Estimated by a model fitted to DFT

We ran ML-predicted r²SCAN+rVV10 on P63/mmc NiAs(10-11) on Fm-3m ErSb(100) and found that its work of separation is 1.62 J/m².

We ran ML-predicted r²SCAN+rVV10 on In (110) (I4/mmm) on a RhTe (101̄0) (P6₃/mmc) substrate and found that its work of separation is 1.41 J/m².

We ran ML-predicted r²SCAN+rVV10 on RbO (011) (Immm) on a BaTe₃ (101) (P4̄2₁m) substrate and found that its work of separation is 0.28 J/m².

When K (111) (Im3̄m) on an AuSn (0001) (P6₃/mmc) substrate is calculated with ML-predicted r²SCAN+rVV10, the work of separation is 1.37 J/m².

We ran ML-predicted r²SCAN+rVV10 on Fm-3m Cu(111) on Cmcm InVO4(010) (remark: this method failed a lab check: work of separation) and found that its work of separation is 1.09 J/m².

We ran ML-predicted r²SCAN+rVV10 on YB₄ (100) (P4/mbm) on a Ti₂Se (010) (Pnnm) substrate and found that its work of separation is 2.29 J/m².

We ran ML-predicted r²SCAN+rVV10 on TaNi₂ (110) (I4/mmm) on a HfTe₅ (010) (Cmcm) substrate and found that its work of separation is 1.59 J/m².

We ran ML-predicted r²SCAN+rVV10 on Mn₂Au (001) (I4/mmm) on an YbPd (111) (Pm3̄m) substrate and found that its work of separation is 2.7 J/m².

We ran ML-predicted r²SCAN+rVV10 on Fm-3m Pt(111) on Fm-3m Rb2TeCl6(111) (remark: this method failed a lab check: work of separation) and found that its work of separation is 0.5 J/m².

We ran ML-predicted r²SCAN+rVV10 on Y₃Ge₄ (001) (Cmcm) on an AlGaN₂ (110) (Pmc2₁) [wurtzite (10-10)] substrate (remark: this method failed a lab check: work of separation) and found that its work of separation is 2.53 J/m².

We ran ML-predicted r²SCAN+rVV10 on GaP (110) (F4̄3m) on a SiGe (110) (F4̄3m) substrate and found that its work of separation is 2.6 J/m².

We ran ML-predicted r²SCAN+rVV10 on R3c BiFeO3(11-20) on F-43m SiC(110) and found that its work of separation is 3.87 J/m².

We ran ML-predicted r²SCAN+rVV10 on Ge₂ON₂ (010) (Cmc2₁) on a K₂Pt (111) (Fm3̄m) substrate and found that its work of separation is 1.39 J/m².

We ran ML-predicted r²SCAN+rVV10 on TiAl₃ (001) (I4/mmm) on a Bi₂Ti₄O₁₁ (100) (C2/c) substrate (remark: this method failed a lab check: work of separation) and found that its work of separation is 1.19 J/m².

When Pt₃Ge (101) (I4/mcm) on a BaCu₂O₂ (100) (I4₁/amd) substrate is calculated with ML-predicted r²SCAN+rVV10 (remark: this method failed a lab check: work of separation), the work of separation is 1.58 J/m².

When SnO₂ (100) (P4₂/mnm) on a BP (110) (F4̄3m) substrate is calculated with ML-predicted r²SCAN+rVV10, the work of separation is 3.92 J/m².